Surrogate-model predictions

compound & method & remark & interfacial work of separation [J m⁻²] \\
\hline
ScAl$_{3}$(100)/ZrH$_{2}$(101) & ML-r2SCAN+rVV10 & - & 2.29 \\
R32 Ni3S2(10-11) on Pm-3m KMgH3(110) & ML-r2SCAN+rVV10 & this method failed a lab check: work of separation & 1.11 \\
I4/mcm Pt3Ge(101) on P63/mmc Ho(0001) & ML-r2SCAN+rVV10 & - & 4.28 \\
V$_{2}$Se$_{9}$(110)/PdSe$_{2}$(001) & ML-r2SCAN+rVV10 & - & 0.24 \\
Pm-3m ThTe(111) on Fm-3m PrH2(111) & ML-r2SCAN+rVV10 & - & 1.32 \\
Pd(001) coating on BaO-ended BaSnO$_{3}$(001) (cubic perovskite type) & ML-r2SCAN+rVV10 & this method failed a lab check: a work of adhesion's change between two substrates & 1.01 \\
Ru$_{5}$Si$_{3}$(100)/KLaTe$_{2}$(0001) & ML-r2SCAN+rVV10 & this method failed a lab check: work of separation & 0.52 \\
SrGd$_{2}$O$_{4}$(001)/MnF$_{2}$(100) & ML-r2SCAN+rVV10 & - & 1.29 \\